{"formula": "intermetallic Ru2ZrAl", "sg": "Fm-3m", "xc": "ML-r2SCAN", "shear modulus [GPa]": 83}
{"formula": "NaZn4P3", "sg": "R-3m", "xc": "ML-r2SCAN", "shear modulus [GPa]": 36.0}
{"formula": "intermetallic SrFePt2", "sg": "Pnma", "xc": "ML-r2SCAN", "shear modulus [GPa]": 32.7}
{"formula": "Sr2Ga2Ag9Au2", "sg": "P-31m", "xc": "ML-r2SCAN", "shear modulus [GPa]": 20.9}
{"formula": "InB2S6", "sg": "Cmce", "xc": "ML-r2SCAN", "shear modulus [GPa]": 12.5}
{"formula": "Ba3CaIr2O9 (barium calcium iridium oxide)", "sg": "P-3m1", "xc": "ML-r2SCAN", "shear modulus [GPa]": 78}
{"formula": "intermetallic CaMg5Ag6", "sg": "Immm", "xc": "ML-r²SCAN+rVV10", "shear modulus [GPa]": 25.2}
{"formula": "CaCo3Si2 (calcium cobalt silicide)", "sg": "P6/mmm", "xc": "ML-r2SCAN", "shear modulus [GPa]": 104}